Estimates, from a fitted model

# ML-estimated incompressibility [gigapascals]
orthorhombic Cd5Rb2P4 (Cmcm): 37
Ti3Ta2Ba4O15: 120
Zr0.1Ta0.9Si2: 190
NiK3Cl5: 17
Au3GdO6: 130
NCl3: 6.8
monoclinic EuNdO3 (C2/m): 140
PPd2W3 (P4132): 300